Estimated by a model fitted to DFT

We ran ML-r2SCAN+rVV10 on I4/mmm Mn2Au(110) on R-3m KYS2(0001) (remark: this method failed a lab check: work of separation) and found that its work of separation (WoS) is 0.25 J/m2.
We ran ML-r2SCAN+rVV10 on Fd-3m NdMg2(100) on P4/mmm SrNb4O6(001) and found that its work of separation (WoS) is 1.99 J/m2.
We ran ML-r2SCAN+rVV10 on ε-Ni3N(10-11)/monoclinic TaSb2(10-1) and found that its work of separation (WoS) is 2.79 J/m2.
We ran ML-r2SCAN+rVV10 on I4/mmm Mn3Ga(001) on Im-3m K(100) and found that its work of separation (WoS) is 0.86 J/m2.